Rb2Sn3O7 (Pnma), at a temperature of 300 K by ML-r²SCAN → frequency below which heat is carried (50%) 58.2 cm-1
MgTiRhSb (F-43m), at a temperature of 300 K by ML-r²SCAN → frequency below which heat is carried (50%) 65.4 cm-1
Cr4SiSe8 (F-43m), at a temperature of 300 K by ML-r2SCAN+rVV10 → frequency below which heat is carried (50%) 40.2 cm-1
K2Tl2P2S6 (Pmn21), at a temperature of 300 K by ML-r2SCAN+rVV10 → frequency below which heat is carried (50%) 21.2 cm-1